Approximate values from a learned model for possibly hypothetical materials

At the ML-r2SCAN level, non-crystalline Si0.74Sr0.19La0.07O1.775 (remark: a learned potential made the glass) shows a formation energy of -3.06 eV per atom.